Estimates, from a fitted model

For each compound: ML-estimated band gap [eV]; ML-estimated highest zone-centre phonon frequency [cm^-1]
LaS0.75Se0.25Cl, 3.3 302
Sn0.84Ge0.16Se, 0.9 199
Rb8SiSe6, 2.6 363
RbMgSb, 1.0 259
GeSe0.92S0.08, 1.2 269
Ca2In0.85Yb0.15O6Os, 1.6 759
YCdBrO2, 3.9 570
KAl0.02Sc0.98S2, 3.2 353